These calculated values have been blurred a little, so none is exact

Task: estimate the approximate HSE06 result for a complex of substitutional germanium and substitutional aluminum in diamond (carbon).
Answer: (+/0) CTL above the VBM 2.11 eV

Q: What does approximate HSE06 give for a complex of a phosphorus monovacancy and a zinc-for-indium substitution in zinc blende indium phosphide (F-43m)?
A: The pairing energy (positive if bound) for EF = Ev + Eg/2 is 0.72 eV.